- amorphous SiO2/HfO2 with a mixed-oxide dipole layer (75% Sr, 25% Ti): ML-r²SCAN (remark: a learned potential made the glass; this method failed a lab check; the HfO2 is largely crystalline) ΔVth -0.921 V
- amorphous SiO2/HfO2 with a mixed-oxide dipole layer (50% Ge, 50% Zr): ML-r²SCAN (remark: a learned potential made the glass; this method failed a lab check; the HfO2 is largely crystalline) ΔVth -0.083 V
- amorphous SiO2/HfO2 with a mixed-oxide dipole layer (75% U, 25% Sr): ML-r²SCAN (remark: a learned potential made the glass; this method failed a lab check; the HfO2 is largely crystalline) ΔVth -0.350 V
- amorphous SiO2/HfO2 with a mixed-oxide dipole layer (75% Sn, 25% Cs): ML-r²SCAN (remark: a learned potential made the glass; this method failed a lab check; the HfO2 is largely crystalline) ΔVth -0.562 V
- amorphous SiO2/HfO2 with a mixed-oxide dipole layer (75% Nd, 25% Sm): ML-r²SCAN (remark: a learned potential made the glass; this method failed a lab check; the HfO2 is largely crystalline) ΔVth -0.562 V
- amorphous SiO2/HfO2 with an oxide layer of 75% Ag and 25% Ba: ML-r²SCAN (remark: a learned potential made the glass; this method failed a lab check; the HfO2 is largely crystalline) ΔVth -1.099 V
- amorphous SiO2/HfO2 with a mixed-oxide dipole layer (50% In, 50% Mg): ML-r²SCAN (remark: a learned potential made the glass; this method failed a lab check; the HfO2 is largely crystalline) ΔVth -0.270 V
- amorphous SiO2/HfO2 with a mixed-oxide dipole layer (75% V, 25% Nd): ML-r²SCAN (remark: a learned potential made the glass; this method failed a lab check; the HfO2 is largely crystalline) ΔVth -0.287 V
- amorphous SiO2/HfO2 with a mixed-oxide dipole layer (50% Li, 50% Ga): ML-r²SCAN (remark: a learned potential made the glass; this method failed a lab check; the HfO2 is largely crystalline) ΔVth -0.520 V
- amorphous SiO2/HfO2 with a mixed-oxide dipole layer (75% Yb, 25% Ca): ML-r²SCAN (remark: a learned potential made the glass; this method failed a lab check; the HfO2 is largely crystalline) ΔVth -0.439 V
- amorphous SiO2/HfO2 with an oxide layer of 50% Ho and 50% P: ML-r²SCAN (remark: a learned potential made the glass; this method failed a lab check; the HfO2 is largely crystalline) ΔVth -0.303 V
- (Be,Ta)Ox-inserted amorphous SiO2/HfO2 at a cation dose of 10.9×10¹⁴ cm⁻² (50% Be, 50% Ta): ML-r²SCAN (remark: a learned potential made the glass; this method failed a lab check; the HfO2 is largely crystalline) ΔVth 0.017 V
- amorphous SiO2/HfO2 with a mixed-oxide dipole layer (75% Lu, 25% Y): ML-r²SCAN (remark: a learned potential made the glass; this method failed a lab check; the HfO2 is largely crystalline) ΔVth -0.270 V
- amorphous SiO2/HfO2 with an oxide layer of 75% Po and 25% Gd: ML-r²SCAN (remark: a learned potential made the glass; this method failed a lab check; the HfO2 is largely crystalline) ΔVth -0.795 V
- amorphous SiO2/HfO2 with a mixed-oxide dipole layer (50% Ga, 50% Sn): ML-r²SCAN (remark: a learned potential made the glass; this method failed a lab check; the HfO2 is largely crystalline) ΔVth 0.045 V
- (Sc,In)Ox-inserted amorphous SiO2/HfO2 at a cation dose of 10.9×10¹⁴ cm⁻² (50% Sc, 50% In): ML-r²SCAN (remark: a learned potential made the glass; this method failed a lab check; the HfO2 is largely crystalline) ΔVth -0.118 V
- amorphous SiO2/HfO2 with a mixed-oxide dipole layer (75% In, 25% Nb): ML-r²SCAN (remark: a learned potential made the glass; this method failed a lab check; the HfO2 is largely crystalline) ΔVth -0.121 V
- amorphous SiO2/HfO2 with a mixed-oxide dipole layer (75% U, 25% B): ML-r²SCAN (remark: a learned potential made the glass; this method failed a lab check; the HfO2 is largely crystalline) ΔVth -0.277 V
- amorphous SiO2/HfO2 with a mixed-oxide dipole layer (75% Tb, 25% Tc): ML-r²SCAN (remark: a learned potential made the glass; this method failed a lab check; the HfO2 is largely crystalline) ΔVth -0.350 V
- amorphous SiO2/HfO2 with a mixed-oxide dipole layer (50% Po, 50% V): ML-r²SCAN (remark: a learned potential made the glass; this method failed a lab check; the HfO2 is largely crystalline) ΔVth -0.791 V
- amorphous SiO2/HfO2 with an oxide layer of Sm: ML-r²SCAN (remark: a learned potential made the glass; this method failed a lab check; the HfO2 is largely crystalline) ΔVth -0.492 V
- amorphous SiO2/HfO2 with a mixed-oxide dipole layer (50% Ca, 50% Sn): ML-r²SCAN (remark: a learned potential made the glass; this method failed a lab check; the HfO2 is largely crystalline) ΔVth -0.467 V
- amorphous SiO2/HfO2 with a mixed-oxide dipole layer (50% Ga, 50% La): ML-r²SCAN (remark: a learned potential made the glass; this method failed a lab check; the HfO2 is largely crystalline) ΔVth -0.357 V
- amorphous SiO2/HfO2 with a mixed-oxide dipole layer (75% Li, 25% Ti): ML-r²SCAN (remark: a learned potential made the glass; this method failed a lab check; the HfO2 is largely crystalline) ΔVth -0.780 V
- amorphous SiO2/HfO2 with a mixed-oxide dipole layer (50% Li, 50% Mg): ML-r²SCAN (remark: a learned potential made the glass; this method failed a lab check; the HfO2 is largely crystalline) ΔVth -0.658 V
- (Al,Ra)Ox-inserted amorphous SiO2/HfO2 at a cation dose of 3.6×10¹⁴ cm⁻² (50% Al, 50% Ra): ML-r²SCAN (remark: a learned potential made the glass; this method failed a lab check; the HfO2 is largely crystalline) ΔVth -0.607 V
- amorphous SiO2/HfO2 with an oxide layer of 75% Na and 25% Dy: ML-r²SCAN (remark: a learned potential made the glass; this method failed a lab check; the HfO2 is largely crystalline) ΔVth -1.351 V
- amorphous SiO2/HfO2 with a mixed-oxide dipole layer (50% Ce, 50% Dy): ML-r²SCAN (remark: a learned potential made the glass; this method failed a lab check; the HfO2 is largely crystalline) ΔVth -0.445 V
- amorphous SiO2/HfO2 with a mixed-oxide dipole layer (50% Ag, 50% Gd): ML-r²SCAN (remark: a learned potential made the glass; this method failed a lab check; the HfO2 is largely crystalline) ΔVth -0.844 V
- amorphous SiO2/HfO2 with an oxide layer of 75% Nb and 25% Po: ML-r²SCAN (remark: a learned potential made the glass; this method failed a lab check; the HfO2 is largely crystalline) ΔVth -0.645 V
- amorphous SiO2/HfO2 with an oxide layer of 75% Tc and 25% Yb: ML-r²SCAN (remark: a learned potential made the glass; this method failed a lab check; the HfO2 is largely crystalline) ΔVth -0.191 V
- amorphous SiO2/HfO2 with a mixed-oxide dipole layer (75% W, 25% Te): ML-r²SCAN (remark: a learned potential made the glass; this method failed a lab check; the HfO2 is largely crystalline) ΔVth -0.541 V